# Neural-network predictions for known or invented materials (not first-principles results)

largely disordered IrSc in contact with ZrO2 by ML-r2SCAN meta-GGA (remark: a learned potential made the glass) → work of separation W_sep without relaxation 4.8 J/m²
monoclinic Ba6Bi3P (space group P2_1/c) by ML-r2SCAN+rVV10 → predicted electronic band gap 0.8 eV
monoclinic V4Cr2Se3 (space group C2/m) by ML-r2SCAN+rVV10 → formation energy per atom -0.5 eV/atom
monoclinic NaLiZnTe2 (100) surface (space group P2/m), from the bulk band edges by ML-HSE06 hybrid DFT → E_vac − E_VBM 4.5 eV
orthorhombic Ba6Sr27In6Pd (space group Imm2) by ML-r2SCAN meta-GGA → predicted electronic band gap 0.0 eV
monoclinic Cs2BaSe2 (space group P2_1/c) by ML-r2SCAN meta-GGA → r2SCAN-calculated ε_inf 3.6
orthorhombic Sc4Pd2Sb (space group Pbam) by ML-r2SCAN meta-GGA → modulus of rigidity 32 GPa
Re8BC (space group P-6m2) by ML-r2SCAN meta-GGA → predicted electronic band gap 0.0 eV